Estimates, from a fitted model

Each compound, then its ML-estimated enthalpy of formation [eV atom⁻¹]
Mg3Mo | 0.08
calcium hydride fluoride | -2.46
La3IrRh3O11 | -2.24
KReS4 | -0.67
BSO4 | -1.86
barium orthogermanate | -2.83
SeAsF5 | -1.81
Cs2Sb8Se3 | -0.39